# ML estimates for materials that may not exist

ML-r2SCAN meta-GGA run on Al6Ga (Cmcm) (remark: without LO-TO splitting) finished: highest zone-center phonon frequency = 352 cm⁻¹
ML-r2SCAN meta-GGA run on Be3HgO4 (Pna2_1), Be_Hg + Hg_Be antisite pair, charge: 0 finished: energy to exchange two nearby atoms = 1.3 eV
ML-r²SCAN with hybrid band edges run on amorphous Ba2La2O5/SiGe3 (remark: a learned potential made the glass; this method failed a lab check) finished: electron barrier = 1.8 eV
ML-HSE06 with spin-orbit coupling where it matters, over all directions run on Ba4GeN4 (C2/c), carriers: electrons finished: mean electron effective mass = 0.6 electron masses
ML-r2SCAN meta-GGA run on Ru3Ag2ZrO11 (P6_3/m), neutral missing oxygen atom (VO), O-rich finished: formation energy = 1.9 eV
ML-r²SCAN+rVV10 run on CuRbTeS3 (Pbca) finished: formation energy = -0.5 eV per atom
ML-r²SCAN+rVV10 run on amorphous Ge–Te–Se (28 at.% Ge, 42 at.% Te and 30 at.% Se) (remark: a learned potential made the glass) finished: formation energy = 0.0 eV/atom
ML-r2SCAN meta-GGA run on amorphous Hf42Ba34Zr24 oxide (remark: a learned potential made the glass) finished: static dielectric constant = 17
ML-r²SCAN on a learned potential's paths run on BiGa8Sb7 (F-43m), interstitial gallium (Ga_i) diffusion, ion charge: 3, path: the easiest finished: migration barrier = 0.7 eV
ML-HSE06 + SOC run on GaAs/Zn0.6875Mg0.3125Se on GaSb(110) (remark: this method failed a lab check) finished: hole barrier from the first layer into the second = 1.2 eV
ML-r²SCAN+rVV10 run on AlSb(111)B/Y2GeO5(10-1) junction (remark: this method failed a lab check) finished: work of separation = 1.1 J/m²
ML-r2SCAN meta-GGA run on Be3Sc gate electrode on amorphous HfO2 (remark: a learned potential made the glass; this method failed a lab check) finished: effective work function = 3.4 eV